KCuS (space group Pnma), Ni_Cu center | ML-DD-RSH-CAM (remark: further charges may be stable) | acceptor ionization energy (-/0): 4.1 eV
Mg2SnSiAs4 (space group I-4), Al_Sn center | ML-r²SCAN+rVV10 with HSE06 band edges (remark: further charges may be stable) | acceptor ionization energy (-/0): 0.1 eV
CaMgGe (space group Pnma), Li_Ca center | ML-hybrid DFT (HSE06) (remark: further charges may be stable) | acceptor ionization energy (-/0): 0.0 eV
CaAl4S7 (space group Pmn2_1), Li_Ca center | ML-r²SCAN with HSE06 band edges (remark: further charges may be stable) | acceptor ionization energy (-/0): 1.2 eV
Cu6NbVTe8 (space group P-42m), N_Te center | ML-r²SCAN+rVV10 with HSE06 band edges (remark: further charges may be stable) | acceptor ionization energy (-/0): 0.1 eV
Li3NbS4 (space group I4_1/amd), Ga_Nb center | ML-DD-RSH-CAM (remark: further charges may be stable) | acceptor ionization energy (-/0): 1.4 eV
CuPdSbS3 (space group P212121), C on S's site | ML-DD-RSH-CAM (remark: further charges may be stable) | acceptor ionization energy (-/0): 0.5 eV
MnGaSi (space group Fdd2), interstitial Si | ML-hybrid DFT (HSE06) (remark: further charges may be stable) | acceptor ionization energy (-/0): 1.0 eV